Predictions of a model fitted to DFT for possibly hypothetical materials (not simulated directly)

[ML-r2SCAN meta-GGA] amorphous Sn62In15C12Al11 oxide (remark: a learned potential made the glass): static dielectric constant = 13.5
[ML-r2SCAN meta-GGA] amorphous (In2O3)0.22(SnO2)0.439(SiO2)0.341 (remark: a learned potential made the glass): static dielectric constant = 11.8
[ML-r2SCAN meta-GGA] amorphous Al2O3–Bi2O3 (85 mol% Al2O3, 15 mol% Bi2O3) (remark: a learned potential made the glass): static dielectric constant = 10.9
[ML-r2SCAN meta-GGA] amorphous In54Al24B22 oxide (remark: a learned potential made the glass): static dielectric constant = 11.8
[ML-r2SCAN meta-GGA] amorphous (TiO2)0.469(ZrO2)0.413(La2O3)0.117 (remark: a learned potential made the glass): static dielectric constant = 25.6
[ML-r2SCAN meta-GGA] amorphous (Al2O3)0.52(B2O3)0.44(P2O5)0.04 (remark: a learned potential made the glass): static dielectric constant = 5.84
[ML-r2SCAN meta-GGA] amorphous (Nb2O5)0.446(HfO2)0.462(B2O3)0.092 (remark: a learned potential made the glass): static dielectric constant = 18.2
[ML-r2SCAN meta-GGA] amorphous Zr47Al45Y8 oxide (remark: a learned potential made the glass): static dielectric constant = 16.7
[ML-r2SCAN meta-GGA] amorphous Sb21Se79 (remark: a learned potential made the glass): static dielectric constant = 17.6
[ML-r2SCAN meta-GGA] amorphous Ge50Sb21Se29 (at.%) (remark: a learned potential made the glass): static dielectric constant = 25.9
[ML-r2SCAN meta-GGA] amorphous In42Ge17Se41 (remark: a learned potential made the glass): static dielectric constant = 25.8
[ML-r2SCAN meta-GGA] amorphous (SiO2)0.658(Ta2O5)0.262(La2O3)0.081 (remark: a learned potential made the glass): static dielectric constant = 10.0
[ML-r2SCAN meta-GGA] amorphous Si96Al4 oxynitride with 71% N (remark: a learned potential made the glass): static dielectric constant = 7.43
[ML-r2SCAN meta-GGA] amorphous Si59Al41 oxynitride with 36% N (remark: a learned potential made the glass): static dielectric constant = 7.32
[ML-r2SCAN meta-GGA] amorphous (Ta2O5)0.588(SiO2)0.319(Bi2O3)0.092 (remark: a learned potential made the glass): static dielectric constant = 15.4
[ML-r2SCAN meta-GGA] amorphous In75Ga16Al9 oxide (remark: a learned potential made the glass): static dielectric constant = 14.9